Rough figures, taken from calculations and perturbed at random.

The approximate PBE0 data give the (0/-) level relative to the valence band maximum for Ga on Zn's site next to a vacancy of Zn in wurtzite ZnO (P63mc) as 1.83 eV.
Density functional theory with approximate hybrid DFT (HSE06) puts the (+/0) level relative to the valence band maximum for the (Hf_Zr–Va_O) defect complex in monoclinic ZrO2 at about 3.7 eV.
We report the approximate DFT (r2SCAN) (2+/+) level relative to the valence band maximum for the (As_C–N_C) defect complex in C (Fd-3m) as 1.79 eV.
Based on approximate PBE0, the (2+/0) level relative to the valence band maximum for Cl on O's site next to Si on Al's site in alpha-Al2O3 (R-3c) is estimated at about 6.51 eV.
When the (C_O–Zr_Si) defect complex in α-quartz SiO2 (P3221) (remark: C_O–Zr_Si(+3) has rearranged away from the named sites; C_O–Zr_Si(+3) may not be converged; C_O–Zr_Si(+2) may not be converged) is treated with approximate hybrid DFT (HSE06), the (3+/2+) level relative to the valence band maximum is about 1.05 eV.
With approximate PBE0, the (+/0) level relative to the valence band maximum for the (Ca_Ga–Mg_Ga) defect complex in monoclinic Ga2O3 (remark: the host may rearrange around Ca_Ga–Mg_Ga(+1)) is 0.69 eV.
[approximate DFT (r2SCAN)] The (2+/0) level relative to the valence band maximum for the (C_Ga–Sn_Ga) defect complex in GaN is 1.8 eV.
The (4+/+) level relative to the valence band maximum for C on O's site next to Zr on Ga's site in beta-Ga2O3 (C2/m) (remark: C_O–Zr_Ga(+4) has rearranged away from the named sites; C_O–Zr_Ga(+4) may not be converged), according to approximate DFT (r2SCAN), is 1.28 eV.
For the (Ca_Hf–Sc_Hf) defect complex in baddeleyite-type HfO2 (remark: the host may rearrange around Ca_Hf–Sc_Hf(0); the host may rearrange around Ca_Hf–Sc_Hf(-1)), the (0/-) level relative to the valence band maximum at the approximate DFT (r2SCAN) level of theory is 0.38 eV.
Approximate hybrid DFT (HSE06) predicts the (+/0) level relative to the valence band maximum for the (Cl_O–Cl_O) defect complex in cuprite (Cu2O) to be about 1.24 eV.
With the approximate DFT (r2SCAN) functional, the (-/2-) level relative to the valence band maximum for the (F_O–Zr_Sc) defect complex in C-type Sc2O3 works out to 4.6 eV.
Checked the approximate DFT (r2SCAN) (2+/+) level relative to the valence band maximum for the (Zr_La–O_i) defect complex in A-type La2O3 and got about 0.11 eV.
Result for the (Fe_Ga–In_Ga) defect complex in GaN, approximate DFT (r2SCAN) level, (+/0) level relative to the valence band maximum: about 0.1 eV.
If you need the (2-/3-) level relative to the valence band maximum for the (Mg_B–Va_B) defect complex in BN (F-43m) (remark: Mg_B–v_B can rearrange into a lower defect), approximate DFT (r2SCAN) gives 2.43 eV.
